Machine-learning estimates, not calculations

When Ca on the Hf sublattice immediately neighbouring substitutional Mo on the Hf site in monoclinic HfO2 [P21/c] is calculated with ML-predicted HSE06, the pair binding energy for a Fermi level at mid-gap is 0.89 eV.
When Bi atom at an interstitial site in the +3 charge state in Al2O3 [R-3c] (corundum) is calculated with ML-r2SCAN, the migration barrier is 2.87 eV.
When a nearest-neighbor pair of a F atom at an interstitial site and a Na_In substitution in bixbyite In2O3 [Ia-3] is calculated with ML-HSE06, the binding energy of the -3 complex is -0.39 eV.
When a single K atom replacing Si immediately neighbouring the Zn-on-Si substitution in α-quartz SiO2 [P3221] is calculated with ML-estimated HSE06 (remark: shallow levels aren't counted), the E(-1/-2) − E_VBM is 3.17 eV.